Formula, Symmetry, Method, Volume per atom [Å³ per atom]
YRh2S4, P4_122, ML-DFT (r2SCAN), 19.0
Ra7Sr25O32, R-3m, ML-DFT (r2SCAN), 18.6
LiHf4Ge4, Pnma, ML-DFT (r2SCAN), 17.9
Zr3Al2Ge3, Pnma, ML-DFT-PBEsol, 17.6